Surrogate-model predictions

kagome CoSn(10-10) on hexagonal Nb$_{3}$S$_{4}$(11-20); surrogate r2SCAN+rVV10; work of separation: 1.5 J/m²
Pt(001)/PbO(001) (litharge type) interface; surrogate r2SCAN+rVV10 (remark: this method failed a lab check: a work of adhesion's change between two substrates); work of separation: 1.42 J/m²
P63/mmc Zr3Al3C5(0001) on F-43m ZnTe(111)A; surrogate r2SCAN+rVV10 (remark: this method failed a lab check: work of separation); work of separation: 1.11 J/m²
Hf₃Al₃C₅ (0001)/RbLaS₂ (0001); surrogate r2SCAN+rVV10 (remark: this method failed a lab check: work of separation); work of separation: 0.28 J/m²
body-centered tetragonal In(001) on hexagonal MoC(10-10); surrogate r2SCAN+rVV10; work of separation: 1.89 J/m²
rhombohedral CsICl$_{2}$(01-12) on SnSe(100) [Pnma]; surrogate r2SCAN+rVV10; work of separation: 0.2 J/m²
Nb(110) on Mo-ended Mo3Si(001) (A15 structure); surrogate r2SCAN+rVV10 (remark: this method has passed no lab check, and failed one on pairs that react); work of separation: 4.31 J/m²
tetragonal Ca$_{2}$ZnN$_{2}$(001) on orthorhombic PdS$_{2}$(001); surrogate r2SCAN+rVV10; work of separation: 0.72 J/m²
TiAl(101)/GaN(10−10) (wurtzite type) interface; surrogate r2SCAN+rVV10 (remark: this method failed its lab check); work of separation: 2.9 J/m²
tetragonal Ti$_{5}$Te$_{4}$(100) on tetragonal HfO$_{2}$(100); surrogate r2SCAN+rVV10 (remark: this method failed a lab check: work of separation); work of separation: 0.84 J/m²
cubic Ni$_{3}$Ge(100) on cubic ZrC(100); surrogate r2SCAN+rVV10; work of separation: 3.67 J/m²
tetragonal CuGaS$_{2}$(101) on monoclinic In$_{2}$Ge$_{2}$O$_{7}$(010); surrogate r2SCAN+rVV10; work of separation: 0.8 J/m²
CuAu(101)/TiSi$_{2}$(001) (C49 structure) interface; surrogate r2SCAN+rVV10 (remark: this method has passed no lab check, and failed one on pairs that react); work of separation: 2.65 J/m²
Li(110)/Li$_{3}$PO$_{4}$(110) (lithiophosphate type) interface; surrogate r2SCAN+rVV10 (remark: this method failed a lab check: a work of adhesion's change between two substrates); work of separation: 0.72 J/m²
pyrochlore Ca$_{2}$Ta$_{2}$O$_{7}$(100) on tetragonal SnO(001); surrogate r2SCAN+rVV10; work of separation: 0.52 J/m²
Fd-3m ZrMo2(100) on P63/mmc Pm(0001); surrogate r2SCAN+rVV10; work of separation: 3.13 J/m²
cubic ScPtSb(110) on cubic Cu$_{3}$NbS$_{4}$(110); surrogate r2SCAN+rVV10; work of separation: 1.19 J/m²
Au(111)/Ta$_{2}$O$_{5}$(110) (B-type pentoxide type) interface; surrogate r2SCAN+rVV10 (remark: this method failed a lab check: a work of adhesion's change between two substrates); work of separation: 0.73 J/m²
F-43m BeTe(100) on Pnnm OsP2(101); surrogate r2SCAN+rVV10; work of separation: 1.67 J/m²
orthorhombic ZrGe$_{2}$(010) on cubic FeCo(110); surrogate r2SCAN+rVV10; work of separation: 3.78 J/m²
Imm2 Cu2SnTe3(010) on R32 Ni3Se2(10-11); surrogate r2SCAN+rVV10; work of separation: 0.48 J/m²
Pbcn FeAl3Si2(100) on Im-3m Cs(100); surrogate r2SCAN+rVV10; work of separation: 0.9 J/m²
cubic GaAs(100) on rocksaline MgMoN$_{2}$(10-12); surrogate r2SCAN+rVV10; work of separation: 1.44 J/m²
cubic ZrMo$_{2}$(110) on cubic Sc$_{3}$InN(110); surrogate r2SCAN+rVV10; work of separation: 3.1 J/m²